crystal	symmetry	system	method	remark	result
LiNi₂IO₆	R3	-	ML-HSE	-	estimated E_g 3.52 eV
Ga2O3	C2/m	Mg on Ga's site	ML-PBE0	further charges may be stable	charge-state transition level (-/0) referenced to the VBM 1.32 eV
1L PtTe₂ supported on W(100)	-	-	ML-r2SCAN+rVV10 with HSE06 band edges	this method failed a lab check	n-type barrier height 1.22 eV
K₃Ta₄N₈ (potassium tantalum nitride)	P4̄	(001) surface plane	ML-BEEF-vdW, on RPBE's structures	-	O adsorption energy (BEEF-vdW) 0.32 eV